# Properties predicted by machine learning for possibly hypothetical materials

[ML-r2SCAN+rVV10] cuprite-type Cu2O (111)/CuPd (110) interface (remark: this method failed a lab check): interfacial work of separation = 2.15 J/m²
[ML-r2SCAN+rVV10] rutile-type SnO2 (110)/Na (110) interface (remark: this method failed a lab check): interfacial work of separation = 1.82 J/m²
[ML-r2SCAN with HSE06 band edges] FeGe/AlN (000-1) (remark: this method failed a lab check): n-SBH = 2.22 eV
[ML-HSE] CaTiO3 (space group P21/c): estimated energy band gap = 5.05 eV
[an ML model of the study of adsorption in HSE06 (starting from r2SCAN's structures)] FeBeB2 (space group P-6m2), (10-10) surface: energy of hydrogen adsorption with the Heyd–Scuseria–Ernzerhof (HSE06) functional = -0.53 eV
[ML-r²SCAN] RhSc4 (space group I4/m): bulk modulus K = 70 GPa
[ML-r²SCAN] RuW18S35 (space group P3m1): bulk modulus K = 49.1 GPa
[ML-r²SCAN] amorphous Al67Si33 oxynitride with 39% N (remark: a learned potential made the glass): formation energy per atom = -2.26 eV/atom
[ML-r2SCAN+rVV10] LiIn5Te8 (space group P-42m): effective mass of a hole (m*h) = 0.84 m0
[ML-r²SCAN] Ba2Y4NbClO10 (space group I4/m) (remark: without LO-TO splitting): highest phonon wavenumber at q = 0 (without LO–TO splitting) = 736 1/cm
[an ML model of the study of adsorption in HSE06 (starting from r2SCAN's structures)] Y5P3 (space group P6_3/mcm), (0001) surface: energy of fluorine adsorption with the Heyd–Scuseria–Ernzerhof (HSE06) functional = -3.58 eV
[ML-r²SCAN] HfZrTi14Ir48 (space group C2/m): bulk modulus K = 314 GPa
[ML-r²SCAN] amorphous Si92Ti5Ta3 oxynitride with 6% N (remark: a learned potential made the glass): estimated E_gap (incl. tail states) = 3.02 eV
[ML-r2SCAN+rVV10 with HSE06 band edges] tetragonal CrO2 (100)/cubic Cu3VS4 (110) (remark: this method failed a lab check): n-SBH = 1.54 eV
[ML-RPBE] In5Ir (space group Cmmm), (010) surface: energy of hydrogen adsorption with the revised Perdew–Burke–Ernzerhof (RPBE) functional = 0.28 eV
[ML-r2SCAN+U] Ni2TiO4 (space group Cmmm): modulus of rigidity (G) = 79 GPa